These calculated values have been blurred a little, so none is exact

The first-neighbour pair formed by a single Sc atom replacing Hf and S occupying one O site in monoclinic HfO2 was studied in approximate HSE06 (remark: a level of S_O–Sc_Hf may be missing), where its energy of the +3/+1 transition above the valence band top equals 1.22 eV.